Machine-learning estimates for possibly hypothetical materials (not calculations):

At the ML-r2SCAN level, Cu2PtGa (space group Pmmn) shows a rigidity modulus of 45.0 GPa.

At the ML-r2SCAN level, Ca4InPd (space group F-43m) shows a rigidity modulus of 14.2 GPa.

According to ML-r2SCAN, Hf2NiSi (space group I-4m2) has a rigidity modulus of 61 GPa.

According to ML-r2SCAN+rVV10, BaXeOF16 (space group P3) has a rigidity modulus of 6.1 GPa.